# A fitted model's guesses for known or invented materials

According to ML-r2SCAN, Hf4Zr4N5 (Pmm2) has a K0 of 200 GPa.

According to ML-r2SCAN+U, Mn2Fe3W(AsO4)6 (R3) has a K0 of 115 GPa.

At the ML-r2SCAN level, KSrBiTeO6 (P21) shows a K0 of 106 GPa.

According to ML-r2SCAN, ErRhPb (P4/mmm) has a K0 of 96 GPa.

At the ML-r2SCAN level, V11Rh (Immm) shows a K0 of 195 GPa.

According to ML-r2SCAN, AlV8Cu9 (P63/mmc) has a K0 of 148 GPa.

According to ML-r2SCAN, Hf3In2C2 (P-3m1) has a K0 of 126 GPa.

According to ML-r2SCAN, Sr2Mg5Ga4Ni6 (Pmm2) has a K0 of 68 GPa.